Estimated by a model fitted to DFT

When Te(i) carrying total charge -2 in Y2O3 (bixbyite) is calculated with ML-estimated r2SCAN, the hopping barrier for long-range diffusion is 1.6 eV.